Compound  Space group  Functional  Result
tetragonal Co4Mn3Cr  I4/mmm  ML-r²SCAN  resistivity times mean free path along best axis 16.2 ×10⁻¹⁶ Ω m²
Sr2MgZn4Sb3  P-4m2  ML-r²SCAN  formation energy with spin-orbit coupling -0.48 eV/atom